WS2(0001) covered by MgSe(100); ML-r2SCAN+rVV10 with HSE06 band edges; valence band offset ΔEv (positive if lower in WS2): -0.06 eV